Within ML-r2SCAN, KBiF6 (Ia-3) (remark: without LO-TO splitting) is found to have a maximum zone-center phonon frequency (no LO-TO splitting) of 562 cm-1. Within ML-PBEsol+U, KBF4 (P213) (remark: without LO-TO splitting) is found to have a maximum zone-center phonon frequency (no LO-TO splitting) of 1104 cm-1. SrSb2O(BO3)2 (P63/m) was studied in ML-r2SCANh (remark: without LO-TO splitting), where its maximum zone-center phonon frequency (no LO-TO splitting) equals 1366 cm-1. (Cl2)PbF5 (C2) was studied in ML-r2SCAN+rVV10 (remark: without LO-TO splitting), where its maximum zone-center phonon frequency (no LO-TO splitting) equals 684 cm-1. Within ML-r2SCAN+U, Cs3Au2O4 (C2) (remark: without LO-TO splitting) is found to have a maximum zone-center phonon frequency (no LO-TO splitting) of 616 cm-1. Within ML-r2SCAN+U, Li2MgMnSc2O6 (Fddd) (remark: without LO-TO splitting) is found to have a maximum zone-center phonon frequency (no LO-TO splitting) of 625 cm-1. Within ML-r2SCAN+rVV10, ZnNi2Ge4 (Fd-3m) (remark: without LO-TO splitting) is found to have a maximum zone-center phonon frequency (no LO-TO splitting) of 269 cm-1. Within ML-r2SCAN, Nb6NiC4 (Cm) (remark: without LO-TO splitting) is found to have a maximum zone-center phonon frequency (no LO-TO splitting) of 677 cm-1. Within ML-r2SCAN+U+rVV10, CoBi2O3Br2 (P-1) (remark: without LO-TO splitting) is found to have a maximum zone-center phonon frequency (no LO-TO splitting) of 592 cm-1. Sr2HfRuO6 (I4/m) was studied in ML-PBEsol+U (remark: without LO-TO splitting), where its maximum zone-center phonon frequency (no LO-TO splitting) equals 803 cm-1. Ca2CuO2F2 (I4/mmm) was studied in ML-r2SCAN (remark: without LO-TO splitting), where its maximum zone-center phonon frequency (no LO-TO splitting) equals 571 cm-1. Zn2IrRuSb2 (I-42d) was studied in ML-r2SCAN (remark: without LO-TO splitting), where its maximum zone-center phonon frequency (no LO-TO splitting) equals 231 cm-1. Within ML-r2SCAN+U, V2O5 (Cc) (remark: without LO-TO splitting) is found to have a maximum zone-center phonon frequency (no LO-TO splitting) of 1073 cm-1. Within ML-r2SCAN+rVV10, MgZnO2 (Pna21) (remark: without LO-TO splitting) is found to have a maximum zone-center phonon frequency (no LO-TO splitting) of 583 cm-1. Within ML-r2SCAN+rVV10, La3NO3 (C2/m) (remark: without LO-TO splitting) is found to have a maximum zone-center phonon frequency (no LO-TO splitting) of 565 cm-1. NaAl5Ge2O12 (Pbam) was studied in ML-r2SCANh (remark: without LO-TO splitting), where its maximum zone-center phonon frequency (no LO-TO splitting) equals 960 cm-1. Within ML-r2SCAN+rVV10, Sr2GeS4 (Ama2) (remark: without LO-TO splitting) is found to have a maximum zone-center phonon frequency (no LO-TO splitting) of 400 cm-1. Within ML-PBE0, Zn2MnWN4 (I-42m) (remark: without LO-TO splitting) is found to have a maximum zone-center phonon frequency (no LO-TO splitting) of 878 cm-1. Hg2Ni3O8 (C2/m) was studied in ML-r2SCAN (remark: without LO-TO splitting), where its maximum zone-center phonon frequency (no LO-TO splitting) equals 675 cm-1. Na3Fe(CN)6 (P21/c) was studied in ML-r2SCAN (remark: without LO-TO splitting), where its maximum zone-center phonon frequency (no LO-TO splitting) equals 2242 cm-1. MnInGaAlO6 (Pna21) was studied in ML-r2SCAN (remark: without LO-TO splitting), where its maximum zone-center phonon frequency (no LO-TO splitting) equals 815 cm-1. BeGeSb2 (I-42d) was studied in ML-r2SCAN+rVV10 (remark: without LO-TO splitting), where its maximum zone-center phonon frequency (no LO-TO splitting) equals 506 cm-1. Within ML-r2SCAN, Ba15C16O7 (R-3m) (remark: without LO-TO splitting) is found to have a maximum zone-center phonon frequency (no LO-TO splitting) of 1817 cm-1. Within ML-r2SCAN, ZrTa4Pb2O12 (P1) (remark: without LO-TO splitting) is found to have a maximum zone-center phonon frequency (no LO-TO splitting) of 817 cm-1.